Machine-learning estimates, not calculations

rhombohedral MoB2(10-11)/cubic CoAl(110) interface by surrogate r2SCAN+rVV10 → work of separation 4.68 J m-2